| formula | space group | system | functional | remark | result |
|---|---|---|---|---|---|
| C7H5NSSe | P21/c | - | ML-r²SCAN+rVV10 shifted to the HSE06 gap | - | predicted onset energy in excess of the band gap E_g 0.070 eV |
| Ir5In4Sr | P4/mmm | - | ML-r²SCAN | - | reflectivity (450 nm) 44.6 % |
| ZrIr7Te2 | I4/mmm | - | ML-r²SCAN | - | ρ·λ 14.8 ×10⁻¹⁶ Ω m² |
| K8Mo4UO18(NO3)2 | P-1 | - | ML-r²SCAN | - | Poisson's ratio ν 0.299 |
| Ba5OS4 | Cmc21 | - | ML-r²SCAN+rVV10 | - | cohesion energy 5.07 eV per atom |
| Li12La8Ti16In3Au | P3 | - | ML-r²SCAN | - | lowest volume plasmon energy E_p 12.1 eV |
| Zr2Al3V12Zn3N8 | Cmmm | - | ML-r²SCAN | - | density of states at the Fermi level 0.448 per eV per atom |
| FeAuTaZn | F-43m | - | ML-r²SCAN | - | cohesion energy 4.32 eV per atom |
| MgRhAu2 | P4/mmm | - | ML-r²SCAN | - | C33 192 GPa |
| YW4Zn | F-43m | - | ML-r²SCAN | - | cohesion energy 6.08 eV per atom |
| DyCu2B2 | I4/mmm | - | ML-r²SCAN | - | θ_D 494 K |
| O30H22N2S6 | P-1 | - | ML-r²SCAN+rVV10 shifted to the HSE06 gap | - | static refractive index n(0) 1.528 |
| CsInS2 | Cmce | hydrogen interstitial, in the growth that favours it most | ML-r²SCAN with HSE06 band edges | further charges may be stable | energy of formation for net charge 0 with the electron chemical potential at the VBM 2.18 eV |
| SrLa2Sn6 | P6/mmm | - | ML-r²SCAN | - | Pugh's ductility index (B/G) 4.09 |
| K5Pr4Ge4O16F | I-4 | - | ML-r²SCAN | - | longitudinal piezoelectric e constant maximised over direction 0.08 C/m² |
| Al2RuO6 | P321 | - | ML-r²SCAN | - | mean imaginary dielectric constant ε₂ due to interband transitions at wavelengths of 800 to 2500 nm 4.5 |